Machine-learning estimates, not calculations

compound  symmetry  system  functional  result
ferroelectric orthorhombic HfO2  -  Sc_Hf-Ta_Hf complex  surrogate HSE  E_bind (Sc_Hf^{-1} + Ta_Hf^{-3} → (Sc_Hf–Ta_Hf)^{-4}, positive if bound) -0.26 eV
C  Fd-3m  Be on C's site next to interstitial Mn  surrogate HSE  E_bind (n-type limit, EF = Ec, positive if bound) 2.17 eV
molybdenite (MoS2)  P6_3/mmc  H_i-Na_i complex  ML-estimated HSE  E_bind (H_i^{-1} + Na_i^{+1} → (H_i–Na_i)^{0}, positive if bound) 0.83 eV
Si  -  V_Si-Ni_i complex  estimated HSE  E_bind (p-type limit, EF = Ev, positive if bound) 1.2 eV